Machine-learning estimates, not calculations

ML-r2SCAN+rVV10 run on film of Zr5Al3C (0001) on AcH2 (111) finished: interfacial work of separation = 1.79 J m-2
ML-r2SCAN+rVV10 run on Zr (0001) on a SrMoO4 (112) (scheelite structure) substrate (remark: this method failed a lab check: a work of adhesion's change between two substrates) finished: interfacial work of separation = 2.46 J m-2